Surrogate-model predictions

{"formula": "orthorhombic WTe2(001)/cubic Rh(100) junction", "xc": "ML-predicted r2SCAN+rVV10", "W_sep [J/m2]": 1.81}
{"formula": "I4/mmm La2O2Te(103) on Fm-3m GeTe(110)", "xc": "ML-predicted r2SCAN+rVV10", "W_sep [J/m2]": 0.54}